At the ML-r2SCAN+rVV10 level, Si0.87Ge0.13O2 glass (remark: a learned potential made the glass) shows a mass density ρm of 2.42 g/cm³. According to ML-r2SCAN, Al13Ir13N43W31 glass (remark: a learned potential made the glass) has a mass density ρm of 12.31 g/cm³. According to ML-r2SCAN+rVV10, amorphous Al55Zr41B4 oxide (remark: a learned potential made the glass) has a mass density ρm of 4.25 g/cm³. At the ML-r2SCAN+rVV10 level, Ge15S25Se26Te34 glass (remark: a learned potential made the glass) shows a mass density ρm of 4.36 g/cm³. At the ML-r2SCAN level, Ca5N23Se60Ta12 glass (remark: a learned potential made the glass) shows a mass density ρm of 5.17 g/cm³. According to ML-r2SCAN, amorphous Si83B13Co4 (remark: a learned potential made the glass) has a mass density ρm of 3.90 g/cm³. According to ML-r2SCAN+rVV10, amorphous Si56Zr23Ni21 oxide (remark: a learned potential made the glass) has a mass density ρm of 3.37 g/cm³. According to ML-r2SCAN+rVV10, amorphous Hf53Sr23Al16Ba8 oxide (remark: a learned potential made the glass) has a mass density ρm of 6.91 g/cm³. At the ML-r2SCAN+rVV10 level, amorphous As54Ba17Se29 (remark: a learned potential made the glass) shows a mass density ρm of 4.88 g/cm³. According to ML-r2SCAN+rVV10, Ta0.5Bi0.31Ti0.19O2.095 glass (remark: a learned potential made the glass) has a mass density ρm of 7.55 g/cm³. At the ML-r2SCAN+rVV10 level, Hf0.43Si0.39Al0.18O1.91 glass (remark: a learned potential made the glass) shows a mass density ρm of 5.49 g/cm³. According to ML-r2SCAN+rVV10, amorphous B64Al36 oxide (remark: a learned potential made the glass) has a mass density ρm of 2.26 g/cm³. According to ML-r2SCAN+rVV10, Ag23Ge28Sb5Te44 glass (remark: a learned potential made the glass) has a mass density ρm of 6.38 g/cm³. At the ML-r2SCAN+rVV10 level, amorphous Ti31Zr25Hf22La22 oxide (remark: a learned potential made the glass) shows a mass density ρm of 6.13 g/cm³. At the ML-r2SCAN+rVV10 level, Ta0.55Al0.28Nb0.09Hf0.08O2.18 glass (remark: a learned potential made the glass) shows a mass density ρm of 6.50 g/cm³. At the ML-r2SCAN+rVV10 level, Te0.65Mg0.35O1.65 glass (remark: a learned potential made the glass) shows a mass density ρm of 4.99 g/cm³. According to ML-r2SCAN+rVV10, amorphous Al61Co22Si17 oxide (remark: a learned potential made the glass) has a mass density ρm of 3.40 g/cm³. At the ML-r2SCAN+rVV10 level, Mg0.65Y0.25Ti0.1OxNy glass (N/(N+O) = 0.32) (remark: a learned potential made the glass) shows a mass density ρm of 3.71 g/cm³. According to ML-r2SCAN+rVV10, Hf0.58Ba0.25Al0.17OxNy glass (N/(N+O) = 0.08) (remark: a learned potential made the glass) has a mass density ρm of 7.26 g/cm³. At the ML-r2SCAN level, glassy Al12Pd4Zr84 (remark: a learned potential made the glass) shows a mass density ρm of 6.35 g/cm³. At the ML-r2SCAN level, glassy B12Fe14Ir34Ni40 (remark: a learned potential made the glass) shows a mass density ρm of 13.39 g/cm³. At the ML-r2SCAN+rVV10 level, As27Ge27S18Te28 glass (remark: a learned potential made the glass) shows a mass density ρm of 4.66 g/cm³. According to ML-r2SCAN+rVV10, La0.79Hf0.21O1.605 glass (remark: a learned potential made the glass) has a mass density ρm of 6.86 g/cm³. According to ML-r2SCAN, Si0.62N0.38 glass (remark: a learned potential made the glass) has a mass density ρm of 3.41 g/cm³.